Estimates for ideal, clean interfaces

orthorhombic TiSi(001) on top of cubic AuZn(110); ML-estimated r²SCAN+rVV10; work of separation: 2.48 J/m²
I4/mmm TaNi2(001) on Im-3m Fe(110); ML-estimated r²SCAN+rVV10; work of separation: 4.34 J/m²
Fd-3m Si(111) on Fdd2 Au2O3(100); ML-estimated r²SCAN+rVV10; work of separation: 4.71 J/m²
orthorhombic TiSi(001) on top of monoclinic TaTe₂(201̄); ML-estimated r²SCAN+rVV10; work of separation: 1.29 J/m²
Cmcm BaPdS2(110) on P6/mmm Li3N(11-20); ML-estimated r²SCAN+rVV10; work of separation: 1.2 J/m²
tetragonal ZrH₂(101) on top of cubic NiAl(110); ML-estimated r²SCAN+rVV10; work of separation: 2.46 J/m²
Fd-3m ScNi2(111) on P63/mmc Mg(10-10); ML-estimated r²SCAN+rVV10; work of separation: 2.73 J/m²
rutile-type IrO₂(100) on top of rhombohedral BiFeO₃(112̄0); ML-estimated r²SCAN+rVV10 (remark: this method failed a lab check: work of separation); work of separation: 3.11 J/m²
rhombohedral Ca₂PI(0001) on top of orthorhombic PdP₂O₆(210); ML-estimated r²SCAN+rVV10; work of separation: 1.54 J/m²
In(101)/MoB(110) (α-MoB type) interface; ML-estimated r²SCAN+rVV10 (remark: this method has passed no lab check, and failed one on pairs that react); work of separation: 2.04 J/m²
α-Ga(111) on top of hexagonal Cd(0001); ML-estimated r²SCAN+rVV10; work of separation: 1.12 J/m²
hexagonal Ti(0001) on top of face-centered cubic Pb(111); ML-estimated r²SCAN+rVV10; work of separation: 2.46 J/m²